Estimates, from a fitted model

Columns: ML-estimated workfunction [electron volts]; ML-estimated heat conductivity [W/(m K)]; ML-estimated Hill shear modulus [GPa]; ML-estimated Debye temperature θ_D [K]
AgBPt₂Se₆ = 5.37 1.52 17.6 190
MnBiP₂O₆ = 4.82 1.92 34.1 340